Values estimated by a neural network for possibly hypothetical materials

[ML-DFT (r2SCAN)] Pb2B5O9I (space group Pnn2), (010) surface: ionization potential = 6.52 eV
[ML-r2SCAN+rVV10] orthorhombic Ga2O5(120) surface (space group No. 59): ionization potential = 6.69 eV
[ML-r2SCAN+rVV10] H4C3S4N (space group P4/ncc), (201) surface: ionization potential = 5.41 eV
[ML-r2SCAN+rVV10] orthorhombic Te2S4(310) surface (space group No. 36): ionization potential = 5.61 eV